Machine-learning estimates, not calculations

Compound	Functional	Remark	W_sep [J/m^2]
ScGe(001) deposited on ZrH₂(101)	ML-r2SCAN+rVV10	-	1.75
Pm-3n Nb3Te(100) on P-3m1 Ge2Sb2Te5(0001)	ML-r2SCAN+rVV10	this method failed a lab check: work of separation	2.14
Cmcm Hf3AlN(001) on P-3m1 MgBr2(0001)	ML-r2SCAN+rVV10	this method failed a lab check: work of separation	0.44
Fe₂B(101) deposited on SrTl(110)	ML-r2SCAN+rVV10	-	1.93
interface between In(101) and HfSi₂(111)	ML-r2SCAN+rVV10	this method has passed no lab check, and failed one on pairs that react	1.39
CaZn₂As₂(10-11) deposited on Sr₂NBr(10-14)	ML-r2SCAN+rVV10	-	0.91
Ama2 Sr2SnS4(100) on P42/nmc HfO2(001)	ML-r2SCAN+rVV10	-	0.59
BiI₃(0001) deposited on ZrS₂(0001)	ML-r2SCAN+rVV10	-	0.21
Fm-3m Rh2P(111) on Cmcm VB(001)	ML-r2SCAN+rVV10	-	3.76
SnTe(110) deposited on CuAlS₂(110)	ML-r2SCAN+rVV10	-	0.4
HfRu(111) deposited on Al₄C₃(0001)	ML-r2SCAN+rVV10	this method failed a lab check: work of separation	2.58
Ba(110) on B-ended Mo2B(001) (CuAl2 structure)	ML-r2SCAN+rVV10	this method has passed no lab check, and failed one on pairs that react	2.2
AlN(11-20) deposited on ScAlN₂(010) [wurtzite (10-10)]	ML-r2SCAN+rVV10	-	1.75
Ta₂GaC(0001) deposited on CuAu₃(111)	ML-r2SCAN+rVV10	-	4.08
interface between Rh(111) and Nb₂C(01−12)	ML-r2SCAN+rVV10	this method has passed no lab check, and failed one on pairs that react	4.47
GaAs(110) deposited on RbLuS₂(10-14)	ML-r2SCAN+rVV10	-	0.47